These calculated values have been blurred a little, so none is exact.

Note that the approximate r²SCAN+rVV10 interfacial work of separation for hexagonal YSi2(11-20) grown on BaAgSb(10-10) (remark: this method failed a lab check: work of separation) is about 0.50 J m⁻².
[approximate r²SCAN+rVV10] The interfacial work of separation for P-31c Ti6O(10-10) on R-3c RhF3(01-12) (remark: this method failed a lab check: work of separation) is 6.63 J m⁻².
For reference, the approximate r²SCAN+rVV10 interfacial work of separation for PaAs(100) grown on ZrGe2(010) is 2.36 J m⁻².
Modelling KPrTe2(10-14) grown on MgGeAs2(110) with approximate r²SCAN+rVV10, one finds that the interfacial work of separation is 0.92 J m⁻².
The short answer is that the approximate r²SCAN+rVV10 interfacial work of separation for Nb5B6(010) grown on GaP(110) (remark: this method failed a lab check: work of separation) is about 2.76 J m⁻².
If you need the interfacial work of separation for Li(110) on a TiAl-ended Ti3AlN(111) substrate, approximate r²SCAN+rVV10 gives about 1.94 J m⁻².
This section concerns Tl(0001) on a NiSi(111) substrate, whose interfacial work of separation in approximate r²SCAN+rVV10 is 1.4 J m⁻².
Evaluating the interfacial work of separation for Sr3V2O8(01-12) grown on KLaO2(10-14) with approximate r²SCAN+rVV10 gives 1.10 J m⁻².
